These calculated values have been blurred a little, so none is exact

approximate DFT-HSE06 gives an O interstitial in monoclinic gallium oxide a transition level above valence band (+1/0) of 1.31 eV.